Formula & Symmetry & Theory & Predicted electronic band gap [eV] \\
\hline
ordered Li$_2$CaSn$_{0.5}$Ge$_{1.5}$Te$_4$ & Cc, No. 9 & ML-DD-RSH-CAM with spin-orbit coupling & 1.38 \\
Bi2SbP & Pmn21 & ML-HSE06 & 0.00 \\